Estimates, from a fitted model

compound | ML-estimated lattice parameter a [Å]
PrLi3Sb2 (#164) is 4.58
Cr0.96Mo0.04NiO3 (#167) is 4.99
SmMgP (#189) is 6.27
LaRh2Nb2 (#129) is 4.25
Li6K3GaSb4 (#194) is 5.86
Nb0.12V0.88C (#225) is 4.54
YAgSn0.95Ge0.05 (P63mc) is 4.79
Tl3S2 (#164) is 5.97
V0.818Zr0.034Si1.25Ge0.75 (P6/mmm) is 5.49
Ca2SbC2 (I4/mmm) is 4.83
Ag7C3CoNO6 (#173) is 10.7
Sr2SmAs3N6 (P4/mmm) is 7.2
Cd3Ni5 (#193) is 5.58
TiTeRu2O6 (R3) is 6.6
Mg2AlO3F (R-3c) is 4.82
Li3NO3 (P63/m) is 6.8
CuTa1.5Fe0.5S4 (Fd-3m) is 9.3
Ce0.3Nd0.7B6 (#221) is 4.34
K6Na2MnMo6H24O36 (#166) is 9.0
VS1.56Se0.44 (Pa-3) is 4.47
AlCoTiV (F-43m) is 6.22
Ti0.26Hf0.37Pt0.37Ni0.5Ir0.5Al (#216) is 7.9
Cr23Tm6 (#225) is 6.5
Na2SnO2F (#225) is 5.16